Predictions of a model fitted to DFT (not simulated directly):

crystal  method  remark  unrelaxed W_sep [J/m2]
Hf3Cu–Al2O3 interface  ML-r2SCAN  a learned potential made the glass  3.53
VW–Al2O3 interface  ML-r2SCAN  a learned potential made the glass  2.82
Cd–ZrO2 interface  ML-r2SCAN  a learned potential made the glass  0.42
CoPd–ZrO2 interface  ML-r2SCAN  a learned potential made the glass  1.35
FeSb–ZrO2 interface  ML-r2SCAN  a learned potential made the glass  0.26
crystalline Pd–Al2O3 interface, interfacial oxygen 2 nm⁻²  ML-r2SCAN  a learned potential made the glass  1.39
crystalline HfTaC2–HfSiO4 interface, interfacial oxygen 4.5 nm⁻²  ML-r2SCAN  a learned potential made the glass  2.11
Ir3Co on amorphous HfO2 with 7 O/nm² between them  ML-r2SCAN  a learned potential made the glass  2.00
largely disordered Ni3Hf–Al2O3 interface, interfacial oxygen 4.5 nm⁻²  ML-r2SCAN  a learned potential made the glass  3.30
crystalline NbCu–ZrO2 interface  ML-r2SCAN  a learned potential made the glass  3.06
crystalline W3ZrN4–ZrO2 interface  ML-r2SCAN  a learned potential made the glass  1.60
CoMo–HfO2 interface  ML-r2SCAN  a learned potential made the glass  2.66
crystalline Mo3WC4–ZrO2 interface, interfacial oxygen 4.5 nm⁻²  ML-r2SCAN  a learned potential made the glass  3.14
crystalline NiRu–ZrO2 interface, interfacial oxygen 2 nm⁻²  ML-r2SCAN  a learned potential made the glass  2.02
crystalline Os3ScN4–ZrO2 interface  ML-r2SCAN  a learned potential made the glass  2.43
crystalline Os3MoC4 on amorphous HfO2 with 2 O/nm² between them  ML-r2SCAN  a learned potential made the glass  2.61